Predictions of a model fitted to DFT for possibly hypothetical materials:

ML-r2SCAN+rVV10 predicts that an Ir(111) contact to ML GeS has an unrelaxed work of adhesion of 2.16 J/m^2.
ML-hybrid DFT (HSE06) gives the (010) orthorhombic Zn7Be2Ac6O18 surface (Pna2_1, orthorhombic) (from the bulk band edges) an ionization potential of 5.86 eV.